Rough figures, taken from calculations and perturbed at random.

Entry for the tetragonal Si3Ge(210) [diamond structure (310)]/orthorhombic GeS(100) interface: approximate r2SCAN+rVV10 with HSE06 band edges ΔE_v (Si3Ge relative to GeS) = about 0.22 eV.
Approximate r2SCAN+rVV10 with HSE06 band edges predicts the ΔE_v (CaPdF6 relative to GeO2) for R-3 CaPdF6(01-12) on P3121 GeO2(10-10) to be about -0.59 eV.
We consider In_Si at the a-Ti0.50Si0.50/Si contact (plane 2, site 4, 4 Si neighbours, sample 24), for which the approximate r2SCAN (VASP, relaxed) segregation energy E_seg from the bulk is -0.53 eV.
Going by approximate DFT-HSE06, the migration barrier along [0 0 1] for migration of the Pd interstitial in zircon-type hafnium(IV) silicate (q = 0) should be about 0.23 eV.
